# Properties predicted by machine learning

ML-r2SCAN+rVV10 run on AlMo4Te8 in I-43d finished: crystal density = 7.21 g/cm3
ML-r2SCAN run on BaMgZnN2 in P-4b2 finished: crystal density = 5.44 g/cm3